# Values estimated by a neural network (not simulated directly)

[ML-DFT-HSE06] C16H9ClO4 (P-1): predicted energy band gap = 3.0 eV
[ML-DFT-PBEsol] tetragonal Zr3Ge2(110) slab (P4/mbm): γ_surf = 2.1 J/m²